Surrogate-model predictions

When Cmcm CrB (021)/P6_222 TaGe2 (10-11) is calculated with surrogate r²SCAN+rVV10, the separation work is 4.44 J m⁻².
We ran surrogate r²SCAN+rVV10 on Pm-3m YbPd(110) on P6/mmm YB2(10-10) and found that its separation work is 3.7 J m⁻².
We ran surrogate r²SCAN+rVV10 on Pm-3m SrHg(110) on P-4m2 Ga2AsP(112) [zincblende (110)] (remark: this method failed a lab check: work of separation) and found that its separation work is 1.5 J m⁻².
When Fm-3m Ir (100)/R3m NiS (02-21) is calculated with surrogate r²SCAN+rVV10, the separation work is 3.21 J m⁻².
When Cmcm Nb2B3 (010)/Pnma GaO2H (100) is calculated with surrogate r²SCAN+rVV10 (remark: this method failed a lab check: work of separation), the separation work is 1.76 J m⁻².
We ran surrogate r²SCAN+rVV10 on Cmcm TiSi2(001) on Pm-3m LaSn3(100) and found that its separation work is 1.61 J m⁻².
When the interface between Nb (110) and diamond-structured C (001) is calculated with surrogate r²SCAN+rVV10 (remark: this method failed its lab check), the ideal work of separation (W_sep) is 4.27 J m⁻².
When Pnma ZrGe (110)/P6_3/mmc La (0001) is calculated with surrogate r²SCAN+rVV10, the separation work is 2.25 J m⁻².
We ran surrogate r²SCAN+rVV10 on Fd-3m Pd13Te3 (111)/P-3m1 Mg3Sb2 (0001) (remark: this method failed a lab check: work of separation) and found that its separation work is 2.62 J m⁻².
When Pm-3m Pd3Sn (110)/P6_3/m Si3N4 (10-10) is calculated with surrogate r²SCAN+rVV10 (remark: this method failed a lab check: work of separation), the separation work is 2.61 J m⁻².
When Pnma Ru2Si(100) on Fm-3m Ca(110) is calculated with surrogate r²SCAN+rVV10, the separation work is 3.02 J m⁻².
We ran surrogate r²SCAN+rVV10 on P63/mmc Zr(10-11) on P42/mnm CoGa3(001) and found that its separation work is 3.72 J m⁻².
We ran surrogate r²SCAN+rVV10 on I4/m Nb5Te4 (100)/Pa-3 MgSe2 (110) (remark: this method failed a lab check: work of separation) and found that its separation work is 0.53 J m⁻².
We ran surrogate r²SCAN+rVV10 on Fm-3m LaS (100)/Pnma Sb2S3 (100) (remark: this method failed a lab check: work of separation) and found that its separation work is 1.19 J m⁻².
We ran surrogate r²SCAN+rVV10 on Fm-3m ThSe(100) on P212121 KAs(001) (remark: this method failed a lab check: work of separation) and found that its separation work is 0.26 J m⁻².
We ran surrogate r²SCAN+rVV10 on the interface between Ru (0001) and LiYF4 (112) (remark: this method failed a lab check: a work of adhesion's change between two substrates) and found that its ideal work of separation (W_sep) is 0.63 J m⁻².
When Fm-3m Al (110)/Pnnm RuSb2 (010) is calculated with surrogate r²SCAN+rVV10 (remark: this method failed a lab check: work of separation), the separation work is 1.72 J m⁻².
We ran surrogate r²SCAN+rVV10 on P63mc MoN(11-20) on P63mc ZnO(11-20) (remark: this method failed a lab check: work of separation) and found that its separation work is 2.37 J m⁻².
When P63/mmc LiO(11-20) on P31c Si3N4(10-10) is calculated with surrogate r²SCAN+rVV10, the separation work is 2.92 J m⁻².
We ran surrogate r²SCAN+rVV10 on Fm-3m Pt (111)/R-3m PtCoO2 (01-12) and found that its separation work is 2.37 J m⁻².
We ran surrogate r²SCAN+rVV10 on Rh(001) on Co-ended CoSi(111) (FeSi structure) (remark: this method has passed no lab check, and failed one on pairs that react) and found that its ideal work of separation (W_sep) is 4.6 J m⁻².
When the interface between Ga (010) and PtSi (111) is calculated with surrogate r²SCAN+rVV10 (remark: this method has passed no lab check, and failed one on pairs that react), the ideal work of separation (W_sep) is 2.18 J m⁻².
When Fm-3m NaCl (100)/Fm-3m ScN (100) is calculated with surrogate r²SCAN+rVV10, the separation work is 0.34 J m⁻².
We ran surrogate r²SCAN+rVV10 on Cmcm TaB (010)/C2/c Pd5B2 (100) and found that its separation work is 4.49 J m⁻².